NiP3O9 [Pbcm] by ML-hybrid DFT (HSE06) => estimated band gap 2.06 eV
DyNiPtO4 [P4/mmm] by ML-hybrid DFT (HSE06) (remark: 4f levels left out) => estimated band gap 0.00 eV
BiAg5Te4 [C2/m] by ML-hybrid DFT (HSE06) => estimated band gap 0.06 eV
AlLiSe2 [P-4m2] by ML-hybrid DFT (HSE06) => estimated band gap 3.33 eV
Sn3Te2WSe5 [P63/mmc] by ML-hybrid DFT (HSE06) => estimated band gap 0.00 eV
Be2GeO4 [R-3] by ML-hybrid DFT (HSE06) => estimated band gap 6.25 eV
Ba3Ca3GeCN [P-1] by ML-DD-RSH-CAM with spin-orbit coupling => estimated band gap 0.44 eV
TiTaN3 [Amm2] by an ML model of an optimally tuned hybrid with spin-orbit coupling => estimated band gap 1.31 eV
C8H8EuNO9 [P-1] by ML-hybrid DFT (HSE06) => estimated band gap 2.69 eV
AlLiCs2F6 [Fm-3m] by ML-hybrid DFT (HSE06) => estimated band gap 9.56 eV
Ni2As3S [P21] by ML-hybrid DFT (HSE06) => estimated band gap 0.00 eV
TiMnO4F·H2O [P1] by ML-hybrid DFT (HSE06) => estimated band gap 2.73 eV
Zn2GeSiAs4 [I-4] by ML-hybrid DFT (HSE06) => estimated band gap 1.45 eV
NiCsF2 [R-3m] by ML-hybrid DFT (HSE06) => estimated band gap 2.93 eV
Sr3CaO4 [C2] by ML-hybrid DFT (HSE06) => estimated band gap 4.87 eV
LaSbTe4 [Pc] by ML-G0W0 with spin-orbit coupling => estimated band gap 0.53 eV
K2Ba5I2 [Cmce] by ML-hybrid DFT (HSE06) => estimated band gap 0.00 eV
LuSCl [Pmmn] by an ML model of an optimally tuned hybrid with spin-orbit coupling => estimated band gap 4.64 eV
ScSi2PSe2S6 [P-42c] by ML-DD-RSH-CAM => estimated band gap 3.57 eV
SnSr3O5 [I4/mcm] by ML-GW (G0W0 from r2SCAN) => estimated band gap 3.88 eV
V2Ag6GeTe6Se9 [C2/c] by ML-hybrid DFT (HSE06) => estimated band gap 0.77 eV
C5H8N10 [P21] by ML-hybrid DFT (HSE06) => estimated band gap 4.68 eV
C12Na8Cl2BeP4S2 [P-1] by ML-hybrid DFT (HSE06) => estimated band gap 2.42 eV
Sc5Si2S3 [Pmmn] by ML-hybrid DFT (HSE06) => estimated band gap 0.00 eV